Values estimated by a neural network for known or invented materials

two-layer NbTeO<sub>4</sub>(OH) slab
functional: ML-r2SCAN+rVV10
remark: this method failed a lab check
work of separation: 0.477 J/m²

two-layer Ta<sub>2</sub>PdTe<sub>6</sub> slab
functional: ML-r2SCAN+rVV10
remark: this method failed a lab check
work of separation: 0.352 J/m²

bilayer GeTe2O8
functional: ML-r2SCAN+rVV10
remark: this method failed a lab check
work of separation: 0.464 J/m²

bilayer NaTaF6
functional: ML-r2SCAN+rVV10
remark: this method failed a lab check
work of separation: 0.283 J/m²

bilayer NiC2O2S2
functional: ML-r2SCAN+rVV10
remark: this method failed a lab check
work of separation: 0.220 J/m²

two-layer BaBiSe<sub>2</sub>F slab
functional: ML-r2SCAN+rVV10
remark: this method failed a lab check
work of separation: 0.324 J/m²

two-layer ZrTeS slab
functional: ML-r2SCAN+rVV10
remark: this method failed a lab check
work of separation: 0.283 J/m²

two-layer MgCr<sub>2</sub>Te<sub>4</sub> slab
functional: ML-r2SCAN+rVV10
remark: this method failed a lab check
work of separation: 0.318 J/m²

two-layer RhBr<sub>3</sub> slab
functional: ML-r2SCAN+rVV10
remark: this method failed a lab check
work of separation: 0.227 J/m²

two-layer Sr<sub>2</sub>Al<sub>2</sub>Te<sub>5</sub> slab
functional: ML-r2SCAN+rVV10
remark: this method failed a lab check
work of separation: 0.249 J/m²

bilayer TaNbTe3
functional: ML-r2SCAN+rVV10
remark: this method failed a lab check
work of separation: 0.353 J/m²

bilayer NiNbS4
functional: ML-r2SCAN+rVV10
remark: this method failed a lab check
work of separation: 0.349 J/m²